compound; symmetry; case; functional; remark; result
CoBi2O4; No. 227; neutral V_O, under oxygen-rich conditions; ML-r²SCAN+U; -; formation energy E_f 3.28 eV
Ca4Cu2ZnAl; No. 166; -; ML-r2SCAN; -; predicted band gap 0.00 eV
Ag2Zn3Pb2; No. 11; -; ML-r2SCAN; -; predicted band gap 0.00 eV
amorphous Al2O3–TiO2–SiO2 (61.3 mol% Al2O3, 19.4 mol% TiO2, 19.4 mol% SiO2); -; -; ML-r²SCAN with HSE06's shift; "a learned potential made the glass; this method failed a lab check"; predicted E_Tauc 4.36 eV
CoAl(110) on ZnWO4(010) (wolframite structure); -; -; ML-r²SCAN+rVV10 with HSE06 band edges; -; Φ_Bn 0.45 eV
K2H2P2O6·2H2O; No. 14; -; ML-r2SCAN; -; effective mass of electrons 0.87 m0
Os2ZrGe; No. 225; temperature: 300; ML-r2SCAN; -; direction-averaged phonon thermal conductivity of the isotopically pure crystal at 300 K from the Boltzmann transport equation with r2SCAN 15.6 W/m-K
P21/m HfTe3(001) on Fm-3m CaSe(100); -; -; ML-r²SCAN+rVV10 with HSE06 band edges; this method failed a lab check; Φ_Bn 2.59 eV
Co2VO3; No. 164; (0001) face; ML-r²SCAN+U; -; γ_surf 1.30 J m⁻²
YSbSe3; No. 148; -; ML-r²SCAN+rVV10; -; hole effective mass m_h* 0.69 m0
MnCoSb; No. 216; -; ML-r2SCAN; -; bulk modulus K 112 GPa
CuZn2SnS4; I-42m; -; ML-HSE06; -; predicted band gap 0.00 eV